Estimates, from a fitted model

# ML-estimated formation enthalpy [eV atom⁻¹]
SrH₄C₄SO₄: -0.97
CuGa₂O₄: -1.85
Fe₄Pb₃: 0.15
Ag₂CdSe₄Si: -0.43
Cl₆K₂Si (Fm3̄m, #225): -1.82
ordered Mg₀.₅Zn₀.₅Al: -0.08
CsBCl2 (Pnma): -1.55
HfPtS₄: -1.04
TaAl0.7Cu1.3 (P63/mmc): -0.22
Mn2Zn11: -0.05
S23Gd6: -1.33
Be2ZnN2: -0.86
HInKO₅V: -2.05
Ir₀.₀₆Pt₀.₉₄ (Fm3̄m, #225): 0.06
Ge₂Ru: -0.27
Eu₃NaO₄: -3.04
Ba₂Ge₃Mn₄: -0.40
La3Ga: -0.39
IOY: -3.02
SiBi3PO9: -2.02
Mn₂Si: -0.33
Cl₆Cs₂NaTb: -2.50
ZnN2Ni: -0.01
AlH₂: 0.00